Estimated by a model fitted to DFT

When CuAl (11-2) on top of AuZn (110) is calculated with surrogate r2SCAN+rVV10, the ideal work of separation (W_sep) is 2.43 J m⁻².
When hafnium diboride (11-20) on top of palladium monosilicide (011) is calculated with surrogate r2SCAN+rVV10, the ideal work of separation (W_sep) is 3.91 J m⁻².